At the ML-r2SCAN+rVV10 with HSE06 band edges level, ML Bi2Se3 in contact with Pb(100) (remark: this method failed a lab check) shows a Schottky barrier height for electrons of -0.82 eV. At the ML-DD-RSH-CAM level, interstitial Se in La2Hf2Se7 (P-1) (remark: further charges may be stable) shows a donor level (0/+) above E_v of 0.36 eV. At the ML-DFT (r2SCAN) level, Ca2CoScSiO3 (P4/nmm) shows an estimated E_g of 0.00 eV. According to ML-hybrid DFT (HSE06), Rh2CdO4 (P-1) has a high-frequency relative permittivity of 6.55. At the ML-r2SCAN and r2SCAN+rVV10 level, SnNpBa2S6 (P21/c) shows a high-frequency relative permittivity of 7.40. At the ML-r2SCAN+rVV10 level, Pm-3m ScPt(111) on P31c Ge3N4(10-10) (remark: this method failed a lab check) shows an ideal work of separation (W_sep) of 3.28 J/m2. According to ML-r2SCAN+rVV10 with HSE06 band edges, I4/mmm Nd2O2Te(103) on Fm-3m BaTe(100) (remark: 4f levels left out) has a valence band offset E_v(Nd2O2Te) − E_v(BaTe) of 0.32 eV. According to ML-DFT (r2SCAN), SrRh5P2 (Immm) has a Drude plasma frequency of 3.68 eV.